Surrogate-model predictions

Q: What does estimated r²SCAN+rVV10 give for a film of orthorhombic SrIn<sub>2</sub>O<sub>4</sub>(001) on monoclinic CuNbO<sub>3</sub>(110)?
A: The work of separation is 1.2 J/m².

Q: What does estimated r²SCAN+rVV10 give for WSi<sub>2</sub>(110) with an Ir(001) overlayer (remark: this method has passed no lab check, and failed one on pairs that react)?
A: The work of separation is 5.4 J/m².

Q: What does estimated r²SCAN+rVV10 give for a film of hexagonal Ti<sub>2</sub>InN(0001) on hexagonal CuI(10-10) (remark: this method failed a lab check: work of separation)?
A: The work of separation is 2.2 J/m².

Task: estimate the estimated r²SCAN+rVV10 result for a film of cubic CsPbCl<sub>3</sub>(100) on orthorhombic AgCuS(010).
Answer: work of separation 0.5 J/m²

Task: estimate the estimated r²SCAN+rVV10 result for a film of cubic ScS(100) on cubic LuRh<sub>2</sub>(111).
Answer: work of separation 2.5 J/m²

Task: estimate the estimated r²SCAN+rVV10 result for Cmc21 Sr2Nb2O7(010) on R-3 CaSnO3(10-14).
Answer: work of separation 1.2 J/m²

Task: estimate the estimated r²SCAN+rVV10 result for a film of trigonal Sc<sub>2</sub>C(0001) on trigonal Ba<sub>5</sub>Nb<sub>4</sub>O<sub>15</sub>(0001) (remark: this method failed a lab check: work of separation).
Answer: work of separation 1.9 J/m²

Task: estimate the estimated r²SCAN+rVV10 result for BaSO<sub>4</sub>(100) with a Ga(010) overlayer (remark: this method failed a lab check: a work of adhesion's change between two substrates).
Answer: work of separation 0.6 J/m²

Q: What does estimated r²SCAN+rVV10 give for a film of hexagonal Ta<sub>3</sub>AlC<sub>2</sub>(0001) on cubic PbF<sub>2</sub>(111) (remark: this method failed a lab check: work of separation)?
A: The work of separation is 1.6 J/m².

Task: estimate the estimated r²SCAN+rVV10 result for a film of orthorhombic BaCl<sub>2</sub>(001) on monoclinic Te<sub>2</sub>O<sub>5</sub>(100).
Answer: work of separation 0.7 J/m²

Q: What does estimated r²SCAN+rVV10 give for a film of monoclinic Ni<sub>3</sub>Sn<sub>4</sub>(20-1) on cubic Mo<sub>3</sub>Al<sub>2</sub>C(110)?
A: The work of separation is 3 J/m².

Q: What does estimated r²SCAN+rVV10 give for a film of monoclinic HfO<sub>2</sub>(10-1) on tetragonal SrWO<sub>4</sub>(101)?
A: The work of separation is 1 J/m².

Task: estimate the estimated r²SCAN+rVV10 result for a film of rhombohedral Bi(01-12) on cubic LaS(100).
Answer: work of separation 1.2 J/m²

Task: estimate the estimated r²SCAN+rVV10 result for a film of cubic Cr(110) on tetragonal Ti<sub>2</sub>N(210).
Answer: work of separation 3.6 J/m²

Q: What does estimated r²SCAN+rVV10 give for a film of orthorhombic YSi(001) on cubic ErMg(100)?
A: The work of separation is 2.1 J/m².

Q: What does estimated r²SCAN+rVV10 give for a film of cubic Li(110) on tetragonal Ba<sub>2</sub>ZrS<sub>4</sub>(110) (remark: this method failed a lab check: work of separation)?
A: The work of separation is 1.1 J/m².

Q: What does estimated r²SCAN+rVV10 give for a film of hexagonal YGa<sub>2</sub>(0001) on hexagonal Ti(10-10)?
A: The work of separation is 3.3 J/m².

Task: estimate the estimated r²SCAN+rVV10 result for Cmcm Al2TiO5(010) on Pm-3m KMgF3(110).
Answer: work of separation 1.2 J/m²

Q: What does estimated r²SCAN+rVV10 give for a film of monoclinic Ir<sub>4</sub>Si<sub>5</sub>(100) on hexagonal MgB<sub>2</sub>(0001)?
A: The work of separation is 3.1 J/m².

Q: What does estimated r²SCAN+rVV10 give for a film of tetragonal Ca<sub>2</sub>ZnN<sub>2</sub>(110) on tetragonal CaCrO<sub>4</sub>(100)?
A: The work of separation is 0.6 J/m².

Task: estimate the estimated r²SCAN+rVV10 result for a film of cubic LuIr<sub>2</sub>(100) on W(110) (Im-3m).
Answer: work of separation 4.9 J/m²

Task: estimate the estimated r²SCAN+rVV10 result for a film of tetragonal Zr<sub>3</sub>GeO<sub>8</sub>(001) on cubic RuGe(110).
Answer: work of separation 0.8 J/m²

Task: estimate the estimated r²SCAN+rVV10 result for a film of TaN(10-10) (P-6m2) on rhombohedral PdCoO<sub>2</sub>(01-15).
Answer: work of separation 1.9 J/m²

Task: estimate the estimated r²SCAN+rVV10 result for a film of monoclinic Pt<sub>5</sub>Se<sub>4</sub>(001) on tetragonal SnO<sub>2</sub>(100) (remark: this method failed a lab check: work of separation).
Answer: work of separation 0.6 J/m²